Neural-network predictions (not simulated directly)

Compound & Space group & System & Functional & Remark & Result \\
\hline
Rh$_{2}$CuAl$_{8}$ & #12 & (311) surface & ML-r2SCAN meta-GGA & - & γ$_{surf}$ 1.3 J m-2 \\
Ge(100)–NiZn interface & - & - & ML-r2SCAN meta-GGA & - & specific interfacial energy 0.8 J m-2 \\
Sc3Zn2Ag2Au2 & P1 & - & ML-r2SCAN meta-GGA & - & bare plasma frequency ω$_{pl}$ 3.4 eV \\
Ti5NbZn7Ir7Pd14 & Fm-3m & (221) surface & ML-r2SCAN meta-GGA & - & work function Φ 4.6 eV \\
Ag2GaGeS4 & I-4 & (001) surface & ML-RPBE & - & OH adsorption energy using the revised PBE functional of Hammer, Hansen and Nørskov 0.1 eV \\
Cs$_{5}$NaSiPb$_{5}$ & #43 & (100) surface & ML-RPBE & - & RPBE adsorption energy of H 0.0 eV \\
bilayer AgSbAs2Se6 & - & - & ML-r2SCAN+rVV10 & this method failed a lab check & W$_{sep}$ 0.31 J m-2 \\
I41/amd Mo2N(001) on P-4m2 Si3Ge(112) [diamond structure (110)] & - & - & ML-r2SCAN+rVV10 & this method failed a lab check & ideal work of separation 2.7 J m-2 \\
P3121 GeO2(10-10) on P21/c Mg3P2O8(011) & - & - & ML-r2SCAN+rVV10 & this method failed a lab check & ideal work of separation 1.3 J m-2 \\
NaSr$_{3}$GaAs$_{2}$Te$_{2}$ & #139 & - & ML-r2SCAN+rVV10 & without LO-TO splitting & maximum zone-center phonon frequency (no LO-TO splitting) 248 cm-1 \\
ZnSeTe (Te content 31.25%)/SiGe (Ge content 6.25%), pseudomorphic on GaAs(110) & - & - & ML-HSE06 + SOC & this method failed a lab check & barrier height for holes going from ZnSe$_{0.6875}$Te$_{0.3125}$ to Si$_{0.9375}$Ge$_{0.0625}$ -0.4 eV \\
Y$_{2}$MnFe$_{3}$Sb$_{6}$O$_{20}$ & #31 & - & ML-HSE06 hybrid DFT & - & predicted band gap 2.4 eV \\
a-Nb$_{14.9}$La$_{9.4}$Zr$_{8.1}$O$_{67.6}$ & - & - & ML-r2SCAN+rVV10 & a learned potential made the glass & energy of formation -3.3 eV per atom \\
a-Ba$_{32.6}$B$_{14}$O$_{53.5}$ & - & - & ML-r2SCAN meta-GGA & a learned potential made the glass & low-frequency dielectric constant 14 \\
PdTe$_{2}$/1L BiOI & - & - & ML-r2SCAN+rVV10 & - & unrelaxed W$_{sep}$ 0.2 J m-2 \\
InWO & #147 & - & ML-r2SCAN meta-GGA & - & bare plasma frequency ω$_{pl}$ 4.1 eV \\
Li$_{2}$Zr$_{3}$N$_{4}$ & #166 & - & ML-r2SCAN meta-GGA & - & heat of formation -1.6 eV per atom \\
BAs(110)–Sc$_{5}$Si$_{3}$ interface & - & - & ML-r2SCAN meta-GGA & - & specific interfacial energy -0.2 J m-2 \\
Ir(111)/1L SnS & - & - & ML-r2SCAN+rVV10 with HSE06 band edges & this method failed a lab check & n-type SBH 1.0 eV \\
La$_{2}$HfSnO$_{7}$ & #14 & - & ML-r2SCAN meta-GGA & - & electronic dielectric permittivity ε$_{el}$ (r2SCAN meta-GGA) 4.3 \\
GeTe homobilayer & - & - & ML-r2SCAN+rVV10 & this method failed a lab check & W$_{sep}$ 0.34 J m-2 \\
a-SiSbTeS (atomic ratio Si:Sb:Te:S = 12:23:40:25) & - & - & ML-HSE06 hybrid DFT & a learned potential made the glass & predicted gap without tail states 1.8 eV \\
SrMg$_{2}$AuGe & #107 & - & ML-r2SCAN meta-GGA & - & bare plasma frequency ω$_{pl}$ 4.7 eV \\
interface between Sr$_{3}$Ca and a-Al$_{2}$O$_{3}$ & - & - & ML-r2SCAN meta-GGA & a learned potential made the glass & rigid work of separation 2.5 J m-2 \\